{"compound": "Mg6GaSn2", "space_group": "P-3", "method": "ML-r2SCAN", "density of states at the Fermi energy [per eV per atom]": 0.300}
{"compound": "V6CoGe", "space_group": "Pm-3", "method": "ML-r2SCAN", "real dielectric function ε_1(633 nm)": -9.6}
{"compound": "Re4As5S4", "space_group": "F-43m", "method": "ML-r2SCAN", "magnetization [T]": 0.018}
{"compound": "calcium osmium fluoride (CaOsF5)", "space_group": "C2/c", "system": "(11-1) face", "method": "ML-r2SCAN+U", "azimuthally averaged tensile surface stress [N/m]": 0.40}